Estimates, from a fitted model

# ML-estimated bulk modulus B [gigapascals]; ML-estimated modulus of rigidity [GPa]; ML-estimated energy of formation [eV per atom]; ML-estimated characteristic Debye temperature [K]; ML-estimated thermal conductivity [W m⁻¹ K⁻¹]
Mn3C2 = 200 125 -0.11 602 13.4
Zr5Si2Ge3 = 140 87 -0.96 450 20.0
Yb2Hf2O7 = 190 97 -3.79 449 2.67
C2Se = 11 6.0 0.52 174 9.0
LaTa4Ga12 = 120 75 -0.30 331 11.5
KTb2Ag3Se5 = 49 22.6 -1.25 204 0.69
Mn2B3 = 220 148 -0.38 812 32.0
TiNF = 130 76 -2.43 591 7.3
LaAl0.4Ni4.6 (No. 191) = 130 59 -0.31 371 21.4
Al2Ge4As = 64 38.0 -0.14 327 11.3
BRhCoFe = 230 84 -0.28 401 19.9
Tl2B8O15 (No. 4) = 70 37.0 -2.31 424 4.47
Rb3EuCl5 = 18 9.0 -2.40 168 1.01
Pt0.97S1.98Te0.02 = 50 36.2 -0.36 248 49.8
CrCoCl6 (No. 12) = 18 11.8 -1.07 218 1.46
Ho3BP4 = 100 56 -1.26 349 6.5
Tb3Ni2Ge4 = 100 51 -0.82 309 12.1
RePdCoFe = 230 103 -0.01 370 25.5
SiTe = 32 18.9 -0.15 222 3.89
GaNi2C (No. 194) = 160 64 -0.11 375 25.2
Rb0.25Na0.75TaO3 = 180 109 -2.88 502 3.94
V2Zn2.95Mg0.05O8 = 120 48.0 -2.15 454 2.70
NaTl3 = 28 6.8 -0.13 101 40.0
RbBaF3 = 38 17.4 -3.64 245 1.89
CrNi2Pt9 = 260 85 -0.09 271 26.7
NdB = 71 39.9 -0.42 301 17.9
Co3Si0.99Ge0.01 = 220 74 -0.30 452 22.6
GdHfTiNb = 78 32.1 -0.06 208 12.4
Fe3LaO6 = 150 57 -2.26 452 4.29
Li1.84Ag0.16O = 79 54 -1.86 680 4.43
LiCaNi2F7 = 77 37.5 -2.93 459 2.61
V2Ni3S8 = 41 26.1 -0.71 306 2.67